Machine-learning estimates, not calculations

According to estimated HSE06, an interstitial Cr atom next to a single Cl atom replacing Si in diamond cubic Si in Fd-3m (remark: shallow levels aren't counted) has a +1/0 transition level relative to the CBM (downward) of 0.14 eV.
At the ML-estimated HSE06 level, a nearest-neighbor pair of a S_O substitution and a Hf atom occupying a La site in hexagonal La2O3 in P-3m1 (remark: shallow levels aren't counted) shows a +5/+3 thermodynamic level below the CBM of 3.86 eV.
At the estimated HSE06 level, Lu at a site normally held by Zr with the Cu-on-Zr substitution as its nearest neighbour in monoclinic ZrO2 (remark: shallow levels aren't counted) shows an energy of the -3/-4 transition below the conduction band bottom of 1.93 eV.
At the estimated HSE06 level, one B atom in place of a host Al atom paired with substitutional I on the N site at nearest-neighbour distance in wurtzite AlN in P63mc (remark: shallow levels aren't counted) shows a 0/-1 transition level relative to the CBM (downward) of 0.2 eV.
According to ML-predicted HSE06, Al substituting for Si adjacent to the V_Si defect in α-quartz SiO2 in P3221 (remark: shallow levels aren't counted) has a CBM-referenced depth of ε(-3/-4) of 1.67 eV.
At the surrogate HSE06 level, Pd replacing a Ge atom beside N substituting for Ge in α-Ge (remark: shallow levels aren't counted) shows a depth of the +1/0 level below the CBM of 0.62 eV.
At the ML-estimated HSE06 level, the C_Cd-P_Te pair in zinc-blende CdTe in F-43m (remark: shallow levels aren't counted) shows a transition level below conduction band (+1/-1) of 0.32 eV.
At the ML-estimated HSE06 level, a complex of a niobium atom occupying an indium site and sulfur at an oxygen site in bixbyite In2O3 in Ia-3 (remark: shallow levels aren't counted) shows a transition level below conduction band (+6/+4) of 2.24 eV.
According to ML-HSE06, one Sr atom in place of a host Hf atom paired with Fe occupying one Hf site at nearest-neighbour distance in HfO2 in Pca21 (remark: shallow levels aren't counted) has an energy of the -2/-3 transition below the conduction band bottom of 4.21 eV.